{"formula": "DyRu₂As₂ (001)", "sg": "I4/mmm", "xc": "ML-r²SCAN", "work function Φ [eV]": 2.7}
{"formula": "K₄V₂O₇", "sg": "P3̄m1", "xc": "ML-r²SCAN", "ε(0)": 8}
{"formula": "ML MoSi₂N₄ supported on Td-WTe₂", "xc": "ML-r²SCAN+rVV10 with HSE06 band edges", "remark": "this method failed a lab check", "barrier height ΦBn [eV]": 0.9}
{"formula": "NiZrSe₂", "sg": "P2/m", "xc": "ML-r²SCAN", "rigidity modulus [GPa]": 44}
{"formula": "Be3Zr on amorphous ZrO2", "xc": "ML-r²SCAN", "remark": "a learned potential made the glass", "unrelaxed Wad [J/m²]": 3.7}
{"formula": "Ni3In3Si2", "sg": "P-1", "case": "(010) surface", "xc": "ML-r²SCAN", "surface energy γ [J/m²]": 0.9}
{"formula": "a-SiO₁.₇₁P₀.₁₉ on GaN", "xc": "ML-r²SCAN with hybrid band edges", "remark": "a learned potential made the glass; this method failed a lab check", "CBO (Si₁O₁.₇₁P₀.₁₉ relative to GaN) [eV]": 4.1}
{"formula": "Sc3Pt on amorphous Al2O3", "xc": "ML-r²SCAN", "remark": "a learned potential made the glass; this method failed a lab check", "effective workfunction Φ_eff [eV]": 3.4}
{"formula": "AlInAs₂(112) (P4̄m2) [zincblende (110)]/InSe(0001) (P6₃/mmc) heterostructure", "xc": "ML-r²SCAN+rVV10 with HSE06 band edges", "ΔEv (AlInAs₂ relative to InSe) [eV]": 0.4}
{"formula": "a-BYO₃ on 4H-SiC", "xc": "ML-r²SCAN with hybrid band edges", "remark": "a learned potential made the glass; this method failed a lab check", "CBO (BYO₃ relative to 4H-SiC) [eV]": 1.4}
{"formula": "K₄ZnGeRuW₂ (101)", "sg": "C2/m", "xc": "ML-r²SCAN", "work function Φ [eV]": 2.2}
{"formula": "a-InYO₃ on 4H-SiC", "xc": "ML-r²SCAN with hybrid band edges", "remark": "a learned potential made the glass; this method failed a lab check", "CBO (InYO₃ relative to 4H-SiC) [eV]": -1.5}